# Learned estimates of DFT results

With ML-r2SCAN with HSE06 band edges, we obtain for Cr on Zn's site in MgZn3O4 (Cm) (remark: further charges may be stable) a (0/1−) charge transition level above the VBM of 3.63 eV.
Calculations on a β-(AlxGa1−x)2O3 (x = 0.625)/β-(AlxGa1−x)2O3 (x = 0.75) heterostructure, strained to β-Ga2O3 (010) with an ML model of a dielectric-dependent hybrid with spin–orbit coupling (remark: this method failed a lab check) yield a conduction-band edge of β-Al1.5Ga0.5O3 above that of β-Al1.25Ga0.75O3 of 0.18 eV.
Calculations on the (111) surface of Ge2Ir2O7 (Fd-3m) with an ML model of the study of adsorption in HSE06 (starting from r2SCAN's structures) yield a H adsorption energy (HSE06) of -1.61 eV.
Calculations on a stack of two YCl3 monolayers with ML-r2SCAN+rVV10 (remark: this method failed a lab check) yield a work of adhesion of 0.149 J m⁻².
Calculations on a KNbO3/NaTaO3 heterostructure, strained to NaTa0.5Sb0.5O3 (001) with an ML model of a dielectric-dependent hybrid with spin–orbit coupling (remark: this method failed a lab check) yield a conduction-band edge of NaTaO3 above that of KNbO3 of 1.16 eV.
Calculations on a neutral Mn vacancy in hexagonal Fe3MnV2 (P63/mmc) (at the Mn-rich extreme) with ML-r²SCAN yield a formation energy E_f of 2.18 eV.
Calculations on AgTiNbO5 (P21/m) with ML-r²SCAN yield an ε_∞ (r2SCAN) of 5.19.
Calculations on glassy Hf0.75Ba0.17Ti0.08O1.83 with ML-r2SCAN with HSE06's shift (remark: a learned potential made the glass; this method failed a lab check) yield an estimated E_g (Tauc) of 4.68 eV.
With ML-r2SCAN+rVV10, we obtain for TiO2(100) (rutile structure) with a Mg(0001) overlayer (remark: this method failed a lab check) an interfacial work of separation of 1.27 J m⁻².
With ML-HSE, we obtain for orthorhombic Cs4Pr6GeP13IrBr4 (P212121) (remark: 4f levels left out) an estimated bandgap of 1.60 eV.
With ML-r²SCAN, we obtain for tetragonal RhSr2SiC (P4/mmm) a plasma frequency ω_p of 4.15 eV.
With ML-r²SCAN, we obtain for triclinic ScHoTe (P1) an incompressibility of 66 GPa.